- FAg2Sc2 (space group Pnma): ML-DFT (r2SCAN) lowest plasmon 10 eV
- scandium lanthanum telluride Sc6LaTe2 (space group P-62m): ML-DFT (r2SCAN) lowest plasmon 14 eV
- BaSe2In2 (space group I4/mmm): ML-DFT (r2SCAN) lowest plasmon 10 eV
- Y-Ni compound Y3Ni2 (space group Cmmm): ML-DFT (r2SCAN) lowest plasmon 12 eV
- Pd-Ni-Hf compound PdNiHf (space group Pnma): ML-DFT (r2SCAN) lowest plasmon 13 eV
- Ta2Si3Al (space group Cmmm): ML-DFT (r2SCAN) lowest plasmon 20 eV
- Au3PBi (space group Imma): ML-DFT (r2SCAN) lowest plasmon 12 eV
- lanthanum scandium cobalt silicide LaScCo2Si2 (space group P-3m1): ML-DFT (r2SCAN) lowest plasmon 15 eV